Estimates for ideal, clean interfaces

compound, functional, remark, result
Pm-3n V3Sb(111) on P-31m InSiTe3(0001), estimated r2SCAN+rVV10, this method failed a lab check: work of separation, work of separation (WoS) 2.5 J/m2
P63/mmc Nd(0001) on I4/mcm Hf2Ge(112), estimated r2SCAN+rVV10, -, work of separation (WoS) 2.6 J/m2
P-3m1 Sc2C(0001) on P-3m1 Co2AlSi2(0001), estimated r2SCAN+rVV10, -, work of separation (WoS) 3.4 J/m2
orthorhombic ZrGe2(010)/orthorhombic VB(010), estimated r2SCAN+rVV10, -, work of separation (WoS) 4.2 J/m2
tetragonal Hf2Si(101)/AlB2-type YSi2(10-10), estimated r2SCAN+rVV10, -, work of separation (WoS) 3.3 J/m2
bcc Mo(110)/orthorhombic Bi2TeO6(010), estimated r2SCAN+rVV10, this method failed a lab check: work of separation, work of separation (WoS) 3.5 J/m2
P4mm BaTiO3(100) on Pm-3m KMgH3(110), estimated r2SCAN+rVV10, -, work of separation (WoS) 1.3 J/m2
orthorhombic RuSb2(010)/cubic NaCl(110), estimated r2SCAN+rVV10, -, work of separation (WoS) 0.3 J/m2
Cu(111)/N-terminated antiperovskite-type Ti3AlN(111) stack, estimated r2SCAN+rVV10, "this method has passed no lab check, and failed one on pairs that react", interfacial cleavage energy 2.6 J/m2
α-Pt2Si(112)/rhombohedral BaSiF6(11-20), estimated r2SCAN+rVV10, this method failed a lab check: work of separation, work of separation (WoS) 0.3 J/m2
cubic NiMnSb(100)/rhombohedral Ba2BiSbO6(01-12), estimated r2SCAN+rVV10, this method failed a lab check: work of separation, work of separation (WoS) 1.5 J/m2
tetragonal Cr5B3(001)/tetragonal TaAs(001), estimated r2SCAN+rVV10, -, work of separation (WoS) 5.7 J/m2
I4/mcm TiSb2(110) on R3m MoS2(0001), estimated r2SCAN+rVV10, this method failed a lab check: work of separation, work of separation (WoS) 0.4 J/m2
cubic TbHg(100)/fcc Co(100), estimated r2SCAN+rVV10, -, work of separation (WoS) 3.5 J/m2
Pm-3m Ca3BiN(110) on Pm-3m Ca3SnO(110), estimated r2SCAN+rVV10, -, work of separation (WoS) 2.2 J/m2
rock-salt TbAs(100)/trirutile MgSb2O6(100), estimated r2SCAN+rVV10, this method failed a lab check: work of separation, work of separation (WoS) 1.6 J/m2